Predictions of a model fitted to DFT for materials that may not exist.

melt-quenched amorphous Sb0.52Si0.48 / ML-r2SCAN+D3 (remark: a learned potential made the glass) / predicted Eg excluding tail states: 1.2 eV
amorphous Ge36Sb23S41 / ML-DFT-HSE06 (remark: a learned potential made the glass) / predicted Eg excluding tail states: 1.7 eV
amorphous Si79Al10Sr7Ta4 oxide / ML-DFT-HSE06 (remark: a learned potential made the glass) / predicted bandgap with tail states: 5.5 eV
amorphous Si21S65Te14 / ML-DFT-HSE06 (remark: a learned potential made the glass) / predicted Eg excluding tail states: 2.5 eV
amorphous As62Sr35Ti3 oxide / ML-DFT-HSE06 (remark: a learned potential made the glass) / predicted bandgap with tail states: 4.6 eV
melt-quenched amorphous aluminum yttrium silicon oxynitride (Al0.43Y0.31Si0.26O1.465N0.11) / ML-DFT-r2SCAN (remark: a learned potential made the glass) / predicted bandgap with tail states: 3.9 eV
amorphous Te36Sb13S37Se14 / ML-r2SCAN+D3 (remark: a learned potential made the glass) / predicted Eg excluding tail states: 1.1 eV
melt-quenched amorphous S0.29Sb0.26As0.22Ge0.15Se0.08 / ML-r2SCAN+D3 (remark: a learned potential made the glass) / predicted Eg excluding tail states: 1.4 eV
melt-quenched amorphous Ge0.84Sc0.16O1.92 / ML-DFT-HSE06 (remark: a learned potential made the glass) / predicted bandgap with tail states: 4.7 eV
amorphous Sb13Si4Se40S43 / ML-r2SCAN+D3 (remark: a learned potential made the glass) / predicted Eg excluding tail states: 1.5 eV
amorphous Al78La12Y7Si3 oxide / ML-DFT-HSE06 (remark: a learned potential made the glass) / predicted bandgap with tail states: 5.3 eV
melt-quenched amorphous Te0.67Ga0.25Sb0.08 / ML-r2SCAN+D3 (remark: a learned potential made the glass) / predicted Eg excluding tail states: 1.1 eV